# Properties predicted by machine learning for known or invented materials (not calculations)

formula, method, remark, n-type barrier height [eV]
TiCu2Al on Ga2AsSb(001), ML-r²SCAN with HSE06 band edges, this method failed a lab check, -0.05
Ru2Si on a 3C-SiC(001) substrate, ML-r²SCAN with HSE06 band edges, this method failed a lab check, 0.62
MoNi4 on an AlN(0001) substrate, ML-r²SCAN with HSE06 band edges, this method failed a lab check, 2.83
WIr3 on an InGaP2(001) substrate, ML-r²SCAN with HSE06 band edges, this method failed a lab check, 0.77
"MoP on a Si(001) substrate, with Ba segregation", ML-r²SCAN with HSE06 band edges, this method failed a lab check, 0.28
Mo5Si3 on β-Ga2O3(001), ML-r²SCAN with HSE06 band edges, this method failed a lab check, 0.45
Ti2Ga on a ZnS(110) substrate, ML-r²SCAN with HSE06 band edges, this method failed a lab check, 1.05
ScPd on ZnO(000-1), ML-r²SCAN with HSE06 band edges, this method failed a lab check, -0.04
Hf2Si on a ZnO(000-1) substrate, ML-r²SCAN with HSE06 band edges, this method failed a lab check, 0.08
PtSb on a β-Ga2O3(-201) substrate, ML-r²SCAN with HSE06 band edges, this method failed a lab check, 1.12
GdB2 on c-BN(110), ML-r²SCAN with HSE06 band edges, this method failed a lab check; 4f levels left out, 2.41
Hf2Ga on a β-Ga2O3(001) substrate, ML-r²SCAN with HSE06 band edges, this method failed a lab check, -0.07
SrSi on a c-BN(110) substrate, ML-r²SCAN with HSE06 band edges, this method failed a lab check, 1.58
"TiRh3 on a Si(111) substrate, with Pt segregation", ML-r²SCAN with HSE06 band edges, this method failed a lab check, 0.69
Nb6C5 on Ga2AsSb(110), ML-r²SCAN with HSE06 band edges, this method failed a lab check, 0.03
Ta2AlC on a c-BN(110) substrate, ML-r²SCAN with HSE06 band edges, this method failed a lab check, 3.07